Predictions of a model fitted to DFT for possibly hypothetical materials.

Within ML-r2SCAN+U+rVV10, a Mg3MnO4(6 0 1) slab [C2/m, monoclinic] is found to have an IP of 3.84 eV. Ta2Al6C2Se3N4 [P-31m, trigonal] was studied in ML-DFT (r2SCAN), where its ωp equals 2.63 eV. Within ML-r2SCAN+rVV10, a Va(Cu)× center in SrAgCuSe2 [C2/m, monoclinic] (Cu-rich) is found to have an E_f of -0.02 eV. Within ML-DFT (r2SCAN), C10H4I2O3 [P-1, triclinic] is found to have an effective mass of a hole (m*h) of 3.9 m0. Within ML-r2SCAN+rVV10 with HSE06 band edges, a Sb2Te3(0001) (R-3m)/RbTmS2(0001) (R-3m) junction (remark: 4f levels left out) is found to have a hole barrier from Sb2Te3 into RbTmS2 of -0.25 eV. Within ML-r2SCAN+rVV10, CsAg2Sb2I9 [R-3m, rhombohedral] is found to have a G of 7.9 GPa. HfGeO4 [I-4, tetragonal] was studied in ML-hybrid DFT (HSE06), where its predicted E_gap equals 6.42 eV. Within ML-r2SCAN with HSE06 band edges, Sn on Sb's site in TiCoSb [F-43m] (in the growth that favours it most) (remark: further charges may be stable) is found to have a formation energy for EF in the middle of the band gap of -0.05 eV. a Sr3Cu6NiPd14(0 1 3) slab [Imm2, orthorhombic] was studied in ML-DFT (r2SCAN), where its r²SCAN adsorption energy of H2O equals -0.78 eV. Within ML-r2SCAN+rVV10 with HSE06 band edges, CuPd(110)/rock salt-structured LiF(001) is found to have an n-type Schottky barrier height of 6.39 eV. The (001) surface of Mn2In [I4/mcm] was studied in ML-DFT (LDA), where its electron work function equals 4.45 eV. HfMg3Ga14Cu2 [P-4m2, tetragonal] was studied in ML-DFT (r2SCAN), where its predicted E_gap equals 0.00 eV.